{"formula": "hexagonal Li₃As (0001)/cubic SrN₂O₆ (100) heterojunction", "xc": "ML-r2SCAN+rVV10 with HSE06 band edges", "conduction offset (film less substrate) [eV]": 0.4}
{"formula": "cubic CuBr (110)/cubic Si (100) heterojunction, lattice match 4", "xc": "ML-r2SCAN+rVV10 with HSE06 band edges", "conduction offset (film less substrate) [eV]": 0.5}